- copper indium chromium oxide Cu2InCrO4 (space group P-3m1): ML-r²SCAN+U and HSE06 ε∞ 5.0
- Na2Ce2TlAg3Cl12 (space group P-3m1): ML-r²SCAN+U estimated E_gap 2.0 eV
- thulium/α-Ga2O3 (0001) stack: ML-r²SCAN with HSE06 band edges (remark: this method failed a lab check; 4f levels left out) n-type Schottky barrier 0.0 eV
- americium magnesium vanadium oxide AmMg2VO6 (space group Cmcm), americium–magnesium anti-site defect pair, charge: 0: ML-DFT (r2SCAN) close anti-site pair energy 1.5 eV
- MnAl5 intermetallic (space group Cmmm): ML-DFT (r2SCAN) formation energy from the elements -0.1 eV atom⁻¹
- Sr2B2O2Te3 (space group C2/m): ML-r²SCAN and r²SCAN+rVV10 ε∞ 5.4
- amorphous Sb55Se28Ga11Te6: ML-r²SCAN+rVV10 (remark: a learned potential made the glass) per-atom formation energy -0.1 eV atom⁻¹
- In0.1875Al0.0625Ga0.75As/Al0.625Ga0.375As0.5625Sb0.4375 heterostructure grown on AlP(001): ML-HSE06 with spin–orbit coupling (remark: this method failed a lab check) valence band offset ΔEv (positive if lower in Al0.625Ga0.375As0.5625Sb0.4375) -0.3 eV